Estimated by a model fitted to DFT

1. monoclinic Ir$_{4}$Si$_{5}$ (001)/double perovskite Ca$_{3}$WO$_{6}$ (001) stack: ML-predicted r2SCAN+rVV10 (remark: this method failed a lab check: work of separation) work of separation 1.98 J/m²